Estimates for ideal, clean interfaces

{"compound": "P-3m1 MgBe2N2(10-11) on Fm-3m PbS(100)", "method": "ML-predicted r²SCAN+rVV10", "interfacial work of separation [J/m2]": 0.42}
{"compound": "Imm2 Cu2SnTe3(010) on Fm-3m Ni(100)", "method": "ML-predicted r²SCAN+rVV10", "interfacial work of separation [J/m2]": 2.14}
{"compound": "bismuth(0001) in contact with titanium nitride (110)", "method": "ML-predicted r²SCAN+rVV10", "remark": "this method has passed no lab check, and failed one on pairs that react", "interfacial work of separation [J/m2]": 1.02}
{"compound": "Pnma strontium hafnate (010) deposited on P4/nmm lanthanum oxybromide (001)", "method": "ML-predicted r²SCAN+rVV10", "interfacial work of separation [J/m2]": 0.55}
{"compound": "Pm-3n Nb3Ge(100) on P6/mmm LaCu2(0001)", "method": "ML-predicted r²SCAN+rVV10", "interfacial work of separation [J/m2]": 3.61}
{"compound": "Pm-3m YPt3(111) deposited on R-3m LaCuO2(01-12)", "method": "ML-predicted r²SCAN+rVV10", "remark": "this method failed a lab check: work of separation", "interfacial work of separation [J/m2]": 1.46}
{"compound": "Fd-3m gadolinium stannate (110) deposited on Pca2_1 hafnium oxide (110)", "method": "ML-predicted r²SCAN+rVV10", "interfacial work of separation [J/m2]": 2.01}
{"compound": "P-3m1 platinum ditelluride (0001) deposited on R3m Sb2TeSe2(0001)", "method": "ML-predicted r²SCAN+rVV10", "remark": "this method failed a lab check: work of separation", "interfacial work of separation [J/m2]": 0.4}
{"compound": "Fm-3m lithium iodide (111) deposited on F-43m zinc telluride (111)A", "method": "ML-predicted r²SCAN+rVV10", "interfacial work of separation [J/m2]": 0.71}
{"compound": "Fm-3m rubidium sulfide (110) deposited on P-3m1 magnesium chloride (0001)", "method": "ML-predicted r²SCAN+rVV10", "interfacial work of separation [J/m2]": 0.2}
{"compound": "Fm-3m Rh2P(100) on Pm-3m SrMnO3(100)", "method": "ML-predicted r²SCAN+rVV10", "remark": "this method failed a lab check: work of separation", "interfacial work of separation [J/m2]": 3.35}
{"compound": "Pm-3m MgAu(111) deposited on P-3m1 Ni2In3(0001)", "method": "ML-predicted r²SCAN+rVV10", "interfacial work of separation [J/m2]": 2.56}